Estimates, from a fitted model

Columns: ML-estimated band gap energy [eV]; ML-estimated temperature of fusion [K]; ML-estimated bulk modulus B [GPa]
InSBr0.12Cl0.88 = 3.00 950 24.9
Cs3Cu3HBrOCl7 = 2.10 640 15.4
SrTa2As2O11 = 3.81 1600 65
Zn4As6ON12 = 3.09 1200 123
Cs2CaY2Ti5O15 = 3.33 1800 130
Ba2Cd4Fe4Se9Te = 1.14 1300 41.7
Ag3PS3Te = 1.95 880 39.0
NH5.7K0.3PO4 = 6.58 580 23.7
Sr3CaGe2O8 = 5.22 2000 90
Bi1.27In0.73Se3 = 0.78 1000 41.3
I41/a LiB3P2S10 = 3.43 720 17.5
EuAl2Se4 = 2.78 1500 36.8
P0.99Ge0.01 = 0.81 870 23.7
Na10Ni2O7 = 1.84 1300 57
R3 K2GeSO6 = 5.59 1100 47.4
BiPRu = 0.32 1300 125
Sr2SmTbSe5 = 2.06 1800 51
NaPrS2 = 3.33 1800 44.2
ZnIn2Se1.15Te2.85 = 1.51 1200 33.3
Cd0.52Hg0.48Se = 0.70 1200 51
CoAu2O4 = 1.74 1300 135
C2/m VMo1.99Rh0.01S4 = 0.33 1600 106
Cd0.99Bi0.01O = 2.47 1600 148
AgZn2GaS4 = 2.81 1500 73
Al0.47In0.53P = 2.30 1500 78
Sr2NbFeO6 = 2.12 2100 165
Tl0.6Na0.4As3PbS6 = 1.83 740 24.9
MnHfN2 = 1.63 2400 186
K2ZnGe2Se6 = 2.17 900 20.3
TlSmS2 = 2.03 1600 45.9
P63mc Mg2TaO3 = 1.73 2300 195
PtI2 (platinum(II) iodide) = 1.66 800 21.7